Source of all values: a machine-learned model estimating the named method's output, not calculations or measurements. Some random noise has been added.

The predicted binding energy E_b for neutral pair from neutral constituents (> 0 is attractive) for an O-site vacancy complexed with an interstitial Al atom (V_{O}–Al_{i}) in cuprite (Cu2O), using surrogate HSE06, is 0.94 eV.
The entry for the (Ti_i–Sn_Ga) defect complex in beta-gallium oxide records the surrogate HSE06 binding energy (positive if they attract) (between neutral defects) as -1.5 eV.
The binding energy Eb for neutral pair from neutral constituents (> 0 is attractive) that surrogate HSE06 assigns to a vacancy–Re defect pair (V_W–Re_W) in 2H-tungsten disulphide is about 0.13 eV.
Next is In_Ga–P_Sb in zinc-blende GaSb, where surrogate HSE06 puts the binding energy of the complex (positive means attraction) for neutral defects at 0.35 eV.
The surrogate HSE06 data give the binding energy (neutral defects, > 0 is attractive) for a Fe interstitial complexed with La-site Y (Fe_i–Y_La) in rhombohedral lanthanum aluminate (R-3c) as about 1.5 eV.
In this work, the E$_{bind}$ (energy released on pairing) for neutral pair from neutral constituents for a vacancy of S next to Zr on Mo's site in 2H-MoS2 (P63/mmc) at the surrogate HSE06 level is about 1.3 eV.
If surrogate HSE06 is used for a Mo_{Ga}-N_{As} pair in cubic gallium arsenide, the resulting Eb (neutral defects, positive means attraction) is 0.8 eV.
Evaluating the pairing energy (positive if bound) for neutral defects for the C<sub>O</sub>–Se<sub>O</sub> complex in tetragonal GeO<sub>2</sub> with surrogate HSE06 gives 1.4 eV.
Turning to the nearest-neighbour configuration of one Cd atom in place of a host W atom and the Ti adatom in WS2 monolayer (remark: all defects neutral), the surrogate HSE06 defect-defect binding energy amounts to about 5.7 eV.
For interstitial F next to interstitial N in MgO (Fm-3m), the association energy (neutral defects, isolated defects minus complex) expected from surrogate HSE06 is 1.5 eV.
Checked the surrogate HSE06 pair binding energy (positive = bound) for neutral defects for a complex of an O self-interstitial and La-site Mo in A-lanthanum oxide and got 1.6 eV.
The surrogate HSE06 data give the binding energy (positive if they attract) (between neutral defects) for an interstitial scandium atom complexed with tantalum replacing indium (Sc$_{\mathrm{i}}$–Ta$_{\mathrm{In}}$) in CuAu-I ordered GaInAs$_2$ (compositionally ordered alloy) as 0.69 eV.
Evaluating the binding energy of the complex (neutral pair from neutral constituents, positive if bound) for a nearest-neighbor In_Ti–Ge_Ti pair in rutile titanium dioxide with surrogate HSE06 gives 0.98 eV.
We consider an oxygen-site vacancy paired with a substitutional niobium impurity at the titanium site in rutile titanium(IV) oxide, for which the surrogate HSE06 complex binding energy for neutral defects (energy released on pairing) is -0.4 eV.
